According to ML-r2SCAN, a film of BaSi6 on Si (100), with interfacial Ti has an interface energy E_int of 0.16 J m-2.
At the ML-r2SCAN level, a film of CaMg2 on GaN (10-10) shows an interface energy E_int of 0.14 J m-2.
At the ML-r2SCAN level, Hf2Ga on InGaAs2(001) shows an interface energy E_int of 0.04 J m-2.
According to ML-r2SCAN, a film of LaSi on AlGaN2 (0001) has an interface energy E_int of 0.65 J m-2.
At the ML-r2SCAN level, a film of YIr2 on Ge (100) shows an interface energy E_int of 0.37 J m-2.
According to ML-r2SCAN, a film of Pt2Te3 on ZnTe (001) has an interface energy E_int of 0.75 J m-2.
At the ML-r2SCAN level, Ta2Ni on O-terminated diamond(001) shows an interface energy E_int of -3.64 J m-2.
According to ML-r2SCAN, a film of Ta5B6 on Si (100), with interfacial Be has an interface energy E_int of 1.66 J m-2.